None of the values below was calculated or measured; each is a machine-learned estimate of what the named method would yield. Some random noise has been added.

Evaluating the relaxed work of separation for the Ru(0001)/Sr-terminated SrSnO3(010) junction incorporating 0.87 ML of H (remark: not checked against measurements) with ML-predicted DFT (r2SCAN) gives 0.4 J/m^2.
Based on ML-predicted DFT (r2SCAN), the relaxed interfacial work of separation for a layer of Pt(111) on a substrate of Ta3N5(110) with B at 13.3 atoms per nm² sandwiched between them (remark: not checked against measurements) is estimated at 1.9 J/m^2.
The relaxed work of separation (cost per unit area of detaching the film, with the impurity on the more favourable face) obtained with ML-predicted DFT (r2SCAN) for Pd(001) on B-terminated Mo2B(001) with F at 1/4 monolayer coverage between them (remark: not checked against measurements) is 2.2 J/m^2.
What does ML-predicted DFT (r2SCAN) give for the relaxed adhesion energy (work per area to split the interface, minimized over which surface keeps the impurity) of an overlayer of Sn(100) on SnO2(101) with Cl at 13.8 atoms per nm² at the buried interface (remark: not checked against measurements)? 0.21 J/m^2.
ML-predicted r²SCAN+rVV10 interfacial work of separation (both surfaces relaxed, impurity retained by the one that binds it more strongly) for Bi(0001) on tungsten carbide-type TaN(10-10) with 9.9e14 atoms/cm² of S between them (remark: this method has passed no lab check, and failed one on pairs that react): about 0.7 J/m^2.
Note that the ML-predicted DFT (r2SCAN) relaxed separation work (lower of the values for leaving the impurity on the film or on the substrate) for the TiAl(101)/polar orthorhombic hafnia-type HfO2(110) interface after the addition of 2.1 F atoms per square nanometre (remark: not checked against measurements) is 1.57 J/m^2.
The ML-predicted r²SCAN+rVV10 result for the work of adhesion (energy per area to part the interface into relaxed surfaces, leaving the impurity where the energy is lower) of Ru(0001) on tetragonal zirconia-type HfO2(001) with an amount of C equivalent to 0.17 ML between them (remark: this method failed a lab check: a work of adhesion's change between two substrates) is 1.5 J/m^2.
The ML-predicted r²SCAN+rVV10 interfacial work of separation for Ni(111) in contact with BaF2(111) across an interface containing O at a dose of 1.1e15 cm^-2 (remark: this method failed a lab check: a work of adhesion's change between two substrates) is 0.6 J/m^2.
We report the ML-predicted DFT (r2SCAN) relaxed work of adhesion for Mo(110) on Hf-terminated SrHfO3(101) with 1 ML of H where the two meet (remark: not checked against measurements) as about 0.2 J/m^2.
